Sc3Cu7Ag2 [No. 166] by ML-DFT (r2SCAN) => reflectance (550 nm) 54 %
IrSb4 [No. 166] by ML-r2SCAN+rVV10 => reflectance (550 nm) 51 %
HfPtCuGa [No. 216] by ML-DFT (r2SCAN) => reflectance (550 nm) 50 %
Li3Ce5Sc2Si12 [No. 217] by ML-DFT (r2SCAN) => reflectance (550 nm) 49 %
Sr2CaPd4Zn3 [No. 115] by ML-DFT (r2SCAN) => reflectance (550 nm) 57 %
ScPtIn2 [No. 63] by ML-DFT (r2SCAN) => reflectance (550 nm) 52 %
Nb12SiSb3 [No. 47] by ML-DFT (r2SCAN) => reflectance (550 nm) 57 %
MgTa2Co2 [P4/mbm] by ML-DFT (r2SCAN) => reflectance (550 nm) 54 %
IrPdMgGa [No. 156] by ML-DFT (r2SCAN) => reflectance (550 nm) 56 %
AuGa4Se7 [Pmn21] by ML-r2SCAN+rVV10 => reflectance (550 nm) 22 %
Au8Ag [Immm] by ML-DFT (r2SCAN) => reflectance (550 nm) 67 %
Mn3In [No. 59] by ML-DFT (r2SCAN) => reflectance (550 nm) 48 %